Surrogate-model predictions

Task: estimate the surrogate r²SCAN+rVV10 result for Pm-3m TmMg(100) on Fm-3m LuN(100) (remark: this method failed a lab check: work of separation).
Answer: W_sep 1.86 J m⁻²

Task: estimate the surrogate r²SCAN+rVV10 result for hexagonal K3Sb(0001)/cubic RbI(100).
Answer: W_sep 0.24 J m⁻²

Q: What does surrogate r²SCAN+rVV10 give for CsCl-type TbMg(110)/cubic RhSi(110)?
A: The W_sep is 2.94 J m⁻².

Q: What does surrogate r²SCAN+rVV10 give for cubic PbTiO3(100)/rhombohedral LaAlO3(0001)?
A: The W_sep is 1.22 J m⁻².